# Learned estimates of DFT results for known or invented materials (not first-principles results)

- Co2CrIn (space group Fm-3m): ML-DFT-r2SCAN cohesive energy Ec 3.7 eV atom⁻¹
- LuAl2I3 (space group P31m): ML-r2SCAN+rVV10 cohesive energy Ec 3.5 eV atom⁻¹
- Pd8As (space group I4/mmm): ML-DFT-r2SCAN cohesive energy Ec 4.1 eV atom⁻¹
- YbMnSiO₅ (space group P-1): ML-DFT-r2SCAN cohesive energy Ec 6.0 eV atom⁻¹
- FrSeH (space group P2₁/m): ML-DFT-r2SCAN cohesive energy Ec 2.7 eV atom⁻¹
- In₂Ta₂O₅ (space group P2₁/c): ML-DFT-r2SCAN cohesive energy Ec 6.2 eV atom⁻¹
- Cu4(SO4)Te (space group P213): ML-DFT-r2SCAN cohesive energy Ec 3.9 eV atom⁻¹
- Mg4Zn7InIr26 (space group Cmcm): ML-DFT-r2SCAN cohesive energy Ec 5.5 eV atom⁻¹
- Ba₃Ag₉Al₂ (space group Immm): ML-DFT-r2SCAN cohesive energy Ec 3.0 eV atom⁻¹
- Sr₁₆Cr₇N₂₄Te (space group Pm): ML-DFT-r2SCAN cohesive energy Ec 4.5 eV atom⁻¹
- YPdPtGe (space group F-43m): ML-DFT-r2SCAN cohesive energy Ec 5.3 eV atom⁻¹
- SnCuZrN₂ (space group P2₁/m): ML-DFT-r2SCAN cohesive energy Ec 5.2 eV atom⁻¹